Machine-learning estimates, not calculations

According to estimated HSE06, C-site Mg with an adjacent C vacancy in charge state -2 in SiC (4H) has a migration enthalpy of 4.54 eV.

At the estimated HSE06 level, Zr on Cu's site next to interstitial H in cuprite Cu2O shows a binding energy of the neutral pair of 1.32 eV.